ML-r²SCAN+rVV10 predicts that glassy S0.37Ge0.36As0.21Ga0.06 (remark: a learned potential made the glass) has a formation energy per atom (E_form) of -0.15 eV atom⁻¹.

ML-r²SCAN+rVV10 predicts that amorphous Si59N41 oxide (remark: a learned potential made the glass) has a mass density ρm of 2.70 g/cc.

ML-DFT (r2SCAN) gives In3Mg3As4 in No. 220 (remark: without LO-TO splitting) a highest optical phonon frequency at Γ of 246 cm^-1.

ML-DFT (r2SCAN) predicts that BiRbO3 in No. 62 has a rigidity modulus of 25.9 GPa.

ML-DFT (r2SCAN) predicts that amorphous Al94Hf6 oxynitride with 72% N (remark: a learned potential made the glass) has a static relative permittivity of 10.8.

ML-r²SCAN+rVV10 with HSE06 band edges predicts that a film of cubic CoSi2(111) on cubic BAs(111)B (remark: this method failed a lab check) has an electron barrier height of 1.39 eV.

ML-hybrid DFT (HSE06) predicts that Pd4CoMn2MgHf in No. 1 has an estimated E_gap of 0.00 eV.

ML-hybrid DFT (HSE06) predicts that a barium dopant on a potassium site (Ba_K) in KBH4 in No. 137 (remark: further charges may be stable) has a transition level ε(1+/0) measured from the VBM of 6.42 eV.

ML-HSE06+SOC predicts that the AlSb/Ga0.625Al0.375Sb heterojunction, strained to InAs (110) (remark: this method failed a lab check) has a conduction band step from AlSb to Al0.375Ga0.625Sb of -0.08 eV.

ML-DFT (r2SCAN) gives MgIrO4 in Pnc2 (remark: without LO-TO splitting) a highest optical phonon frequency at Γ of 756 cm^-1.

ML-DFT (r2SCAN) predicts that a (1 0 0)-oriented BiPO3 surface in No. 62 has a VBM depth below vacuum of 5.54 eV.

ML-DFT-PBEsol gives MgCu2-type Ni2Sc a ρ(300 K) of 23.0 uOhm cm.

ML-r²SCAN+D4 gives a (0 1 0)-oriented CrMn3Te3 surface in No. 74 a work function φ of 4.55 eV.

ML-DFT (r2SCAN) predicts that Ga and Re on each other's sites in GaOsReGe2 in No. 107 (charge: 0) has a total energy change on exchanging the positions of two nearby atoms of 2.44 eV.

ML-HSE06+SOC predicts that the Ga0.875Al0.125As/GaAs heterojunction, strained to AlP (001) (remark: this method failed a lab check) has a valence band step from GaAs to Al0.125Ga0.875As of -0.08 eV.

ML-DFT (r2SCAN) gives FeAl/β-Ga2O3(001) an interface energy of -1.61 J/m².